Estimates for ideal, clean interfaces

ML-r²SCAN+rVV10 run on tetragonal Ca4P2O(001)/rhombohedral YOF(0001) finished: work of interfacial separation = 0.52 J/m²
ML-r²SCAN+rVV10 run on tetragonal K2MgH4(001)/orthorhombic SiS2(010) finished: work of interfacial separation = 0.18 J/m²
ML-r²SCAN+rVV10 run on hexagonal Hf(10-10)/orthorhombic KO(110) (remark: this method failed a lab check: work of separation) finished: work of interfacial separation = 4.62 J/m²
ML-r²SCAN+rVV10 run on tetragonal Mo2B(101)/cubic Al(111) finished: work of interfacial separation = 3.82 J/m²
ML-r²SCAN+rVV10 run on cubic LuPd(110)/cubic TaN(100) finished: work of interfacial separation = 2.01 J/m²
ML-r²SCAN+rVV10 run on orthorhombic FeAs2(001)/hexagonal MoTe2(0001) finished: work of interfacial separation = 0.81 J/m²
ML-r²SCAN+rVV10 run on cubic HfMo2(100)/cubic LaRh2(110) finished: work of interfacial separation = 4.32 J/m²
ML-r²SCAN+rVV10 run on cubic Rh(111)/tetragonal CuInS2(101) (remark: this method failed a lab check: work of separation) finished: work of interfacial separation = 2.2 J/m²
ML-r²SCAN+rVV10 run on hexagonal Zr2InN(10-10)/tetragonal ThSiO4(110) (remark: this method failed a lab check: work of separation) finished: work of interfacial separation = 1.02 J/m²
ML-r²SCAN+rVV10 run on W(110) [Im-3m]/TiSi2(021) [Cmcm] finished: work of interfacial separation = 4.32 J/m²
ML-r²SCAN+rVV10 run on cubic Ag(100)/orthorhombic Sc2S3(001) (remark: this method failed a lab check: work of separation) finished: work of interfacial separation = 0.91 J/m²
ML-r²SCAN+rVV10 run on hexagonal Hf5Si3(10-11)/cubic Cu(100) finished: work of interfacial separation = 3.37 J/m²